ML estimates for materials that may not exist (not simulated directly)

| Crystal | Symmetry | System | Method | Result |
|---|---|---|---|---|
| K4Ca3Be5Cu6Sn2Te20 | C2/m | - | ML-r2SCAN+rVV10 | C<sub>12</sub> 19 GPa |
| orthorhombic Ba<sub>3</sub>Ca<sub>2</sub>In<sub>14</sub>Rh<sub>6</sub> | Pma2 | - | ML-r2SCAN | largest principal plasma frequency 4.28 eV |
| monoclinic Mg<sub>21</sub>Fe<sub>3</sub>O<sub>20</sub> | Pm | - | ML-r2SCAN | maximum local magnetic moment 3.22 μB |
| orthorhombic EuF<sub>2</sub> | Pnma | T = 300 K | ML-r2SCAN | lattice thermal conductivity 1.82 W/m·K |